formula	space group	case	method	remark	result
ZrC/CdZnTe2(110) interface	-	-	ML-r2SCAN with HSE06 band edges	this method failed a lab check	electron barrier 0.5 eV
KNb0.75Sb0.25O3/Ba0.5Ca0.5Zr0.25Hf0.75O3 heterostructure (substrate: KNbO3(001))	-	-	an ML model of a dielectric-dependent hybrid + SOC	this method failed a lab check	electron barrier from the first layer into the second 2.6 eV
crystalline VC on amorphous ZrO2	-	-	ML-r²SCAN	a learned potential made the glass	unrelaxed work of separation 1.3 J/m²
melt-quenched amorphous Al29.8Ga14O37.1N19.1	-	-	ML-r2SCAN with HSE06's shift	a learned potential made the glass; this method failed a lab check	predicted Tauc gap 3.8 eV
orthorhombic B3BeNaO6	Pna21	-	ML-r²SCAN	-	hole mass 9 m_e
hexagonal Hf(0001) on α-BiNbO4(010)	-	-	ML-r2SCAN+rVV10 with HSE06 band edges	this method failed a lab check	electron barrier 0.7 eV
cubic Ag	Im-3m	single zinc impurity atom	ML-r²SCAN	-	heat of solution from its element -0.1 eV
orthorhombic Dy3NpO12Pa2	Amm2	-	ML-r²SCAN	-	shear modulus 80 GPa
Ge17H15N3O4S	P-1	-	ML-r2SCAN+rVV10	-	hole mass 2.2 m_e
a-Si0.7B0.3O1.85/1L MoS2 heterojunction	-	-	ML-r2SCAN with hybrid band edges	a learned potential made the glass; this method failed a lab check	electron barrier 3.5 eV
amorphous H66Ca19Al10Na5 oxide	-	-	ML-r2SCAN+rVV10	a learned potential made the glass	Young's modulus 59 GPa
NiRh4CuIn2	P4/mmm	(102) surface	ML-r²SCAN	-	work function 4.5 eV
monoclinic Ca6HfN22Si8Sr9	C2/c	neutral vacant Ca site (Va_Ca), Ca-rich	ML-r²SCAN	-	formation energy 5.8 eV
amorphous SiO2/HfO2 with an oxide layer of 75% Ga and 25% In	-	-	ML-r²SCAN	a learned potential made the glass; this method failed a lab check; the HfO2 is largely crystalline	threshold shift 0.05 V
MoO3	Pnma	C on O's site	ML-HSE06	further charges may be stable	transition level above valence band (0/-1) 2.8 eV
melt-quenched amorphous germanium-tellurium-selenium (5 at.% Ge, 38 at.% Te and 57 at.% Se)	-	-	ML-r²SCAN	a learned potential made the glass	static dielectric constant 19